| Crystal | Space group | Method | Estimated bandgap [eV] |
|---|---|---|---|
| Se20H14As2O8 | P-1 | ML-HSE06 | 2.1 |
| Sr2EuV2O8 | R-3m | ML-HSE06 | 1.6 |
| W6Cl10Cu2S2 | C2/c | ML-HSE06 | 2.8 |
| Sr3Mn8ZrO16 | Cm | ML-HSE06 | 2.0 |
| Fr2TlYF6 | Cm | ML-HSE06 | 5.9 |
| ZnH13C9SN5O8 | P2_1/c | ML-HSE06 | 4.9 |
| Al4Fe3CoO12 | P6/mcc | ML-HSE06 | 3.1 |
| HgAl2S4 | Pccm | ML-HSE06 | 3.0 |
| NaNiPO4 | Fdd2 | ML-HSE06 | 5.0 |
| TaFe4CuSi7Pb | C2/m | ML-HSE06 | 0.0 |
| ordered Cs0.5K0.5Bi | P2_1/c | ML-HSE06 | 0.7 |
| Mo2As | R-3 | ML-HSE06+D3 | 0.0 |
| Ca2Mn3AsO9 | P21 | ML-HSE06 | 2.4 |
| Mg2Cr2S5 | Cmc2_1 | ML-HSE06 | 1.9 |
| Ba2SbBr | R-3m | ML-HSE06 | 1.5 |
| Hf8Ta4Ag2CN7 | Amm2 | ML-HSE06 | 0.0 |
| KSrScSi2O7 | P21/c | ML-HSE06 | 6.6 |
| Cu2Fe3S6WO24 | F-43m | ML-HSE06 | 1.2 |
| Zr8O2N | P-3m1 | ML-HSE06 | 0.0 |
| C13H10FNO4Te | C2 | ML-HSE06 | 3.8 |
| Ge12H22Co5O14 | P-1 | ML-HSE06 | 2.8 |
| MgBi2Te4 | R-3m | ML-HSE06 | 1.1 |
| Sc2Ti4B2Se7S7 | Pc | ML-HSE06 | 0.8 |
| La2Sc2Ge2O | I4/mmm | ML-HSE06 | 0.0 |